Estimated by a model fitted to DFT

According to estimated HSE06, a N_S-Fe_i pair in 2H-MoS2 has a binding energy (positive if they attract) (Fermi level at mid-gap) of 1.22 eV.
At the ML-predicted HSE06 level, a Be_Hf-Re_Hf pair in monoclinic HfO2 (remark: shallow levels aren't counted) shows a transition level above valence band (0/-1) of 3.15 eV.
According to surrogate HSE06, interstitial Ge (Ge_i) diffusion in bixbyite O3Sc2 (neutral charge state) has a migration barrier of 1.01 eV.
At the ML-predicted HSE06 level, a B_Hf-Ge_Zr pair in HfO4Zr (space group Pc) (ordered alloy phase) (remark: shallow levels aren't counted) shows a transition level above valence band (-1/-3) of 4.25 eV.
According to estimated HSE06, Ca on Al's site next to P on Al's site in α-Al2O3 (space group R-3c) has a binding energy (positive if they attract) (Fermi level at mid-gap) of 1.24 eV.
According to ML-estimated HSE06, Zn-site K complexed with Zn-site Al in wurtzite OZn (space group P6_3mc) has a binding energy (positive if they attract) (Al_Zn(+1) + K_Zn(-1) → Al_Zn–K_Zn(0)) of 0.63 eV.
According to ML-predicted HSE06, a Cl_O-V_O pair in wurtzite BeO (space group P63mc) has a binding energy (positive if they attract) (Cl_O(+1) + v_O(-2) → Cl_O–v_O(-1)) of 2.89 eV.
According to ML-predicted HSE06, an Ag_Ga-P_Ga pair in GaInO4Zn (space group P2/m) (ordered alloy phase) has a binding energy (positive if they attract) (Ag_Ga(-2) + P_Ga(+2) → Ag_Ga–P_Ga(0)) of 1.71 eV.
At the ML-predicted HSE06 level, Na on Ga's site next to a vacancy of N in wurtzite GaN (space group P63mc) (remark: shallow levels aren't counted) shows a transition level above valence band (+1/-1) of 1.31 eV.
At the ML-predicted HSE06 level, Na on Sn's site next to interstitial F in α-SnO (space group P4/nmm) (remark: shallow levels aren't counted) shows a transition level above valence band (-1/-2) of 0.42 eV.
At the surrogate HSE06 level, a P_Si-Sb_C pair in 4H-CSi shows a binding energy (positive if they attract) (P_Si(+1) + Sb_C(+1) + 2 e⁻ → P_Si–Sb_C(0)) of 0.73 eV.
At the ML-estimated HSE06 level, an O_N-Se_N pair in beta-N4Si3 shows a binding energy (positive if they attract) (between neutral defects) of 2.35 eV.